# Values estimated by a neural network for known or invented materials (not calculations)

With ML-r2SCAN+rVV10, we obtain for P63/mmc GaS(0001) on P4mm BaTiO3(100) (remark: this method failed a lab check) a work of separation W_sep of 0.41 J m⁻².
Calculations on the hexagonal Ti5Si3 (0001)/tetragonal BaS3 (101) interface with ML-r2SCAN+rVV10 (remark: this method failed a lab check) yield a work of separation W_sep of 3.78 J m⁻².
With ML-r2SCAN+rVV10, we obtain for the rhombohedral MoS2 (0001)/hexagonal GaN (10-10) interface (remark: this method failed a lab check) a work of separation W_sep of 0.44 J m⁻².
With ML-r2SCAN+rVV10 with HSE06 band edges, we obtain for cubic GaAs (100) with a zinc-blende ZnTe (110) overlayer a VBO (film − the substrate) of -0.16 eV.